Estimates from a network trained on simulations for materials that may not exist.

When Nb$_{4}$V$_{4}$P$_{3}$O$_{22}$ in P$\bar{1}$ is calculated with ML-r2SCAN+rVV10, the m$_{h}$* is 14.7 mₑ.